compound & symmetry & functional & mean interband ε2 from 800 to 2500 nm \\
\hline
CoGa5Y & I-4, tetragonal & ML-r²SCAN & 32.5 \\
Ti4SnSiN2 & P-6m2 & ML-r²SCAN & 33.2 \\
V3Zn4CuNi7 & Cmmm & ML-r²SCAN+rVV10 & 44.0 \\
RbYSn2Ir15W9 & I-42m & ML-r²SCAN & 30.2 \\
PdSrZr4 & Cmcm, orthorhombic & ML-r²SCAN & 44.5 \\
Ni3P3Sr & Pm-3n, cubic & ML-r²SCAN+rVV10 & 41.6 \\
Hf6PtBi & Pm-3 & ML-r²SCAN & 49.5 \\
CCo2GeTb2 & Immm, orthorhombic & ML-r²SCAN & 28.5 \\
Ge2PtZr6 & P-62m, hexagonal & ML-r²SCAN & 37.1 \\
NbSi2Zr & P21/m, monoclinic & ML-r²SCAN & 34.2 \\
In5Mn4Sn & P4/mmm, tetragonal & ML-r²SCAN & 57.1 \\
CuGa2IrLa & I-4m2, tetragonal & ML-r²SCAN & 37.3 \\
Cr6VZr & P-6m2, hexagonal & ML-r²SCAN & 31.7 \\
As3GeHf4P3W & R3m, rhombohedral & ML-r²SCAN & 28.9 \\
AuMg4Pt3Sb4Sn & I4/m, tetragonal & ML-r²SCAN & 31.5 \\
Y6Bi3SbSe2 & C2/m & ML-r²SCAN+rVV10 & 3.1 \\